Estimates for ideal, clean interfaces

We ran ML-r2SCAN+rVV10 on Pm-3m YAg(110) on F-43m GaSb(110) (remark: this method failed a lab check: work of separation) and found that its work of separation is 1.91 J/m2.
When an Au(111)/wolframite-type MgWO4(−111) stack is calculated with ML-r2SCAN+rVV10 (remark: this method failed a lab check: a work of adhesion's change between two substrates), the work of separation is 0.5 J/m2.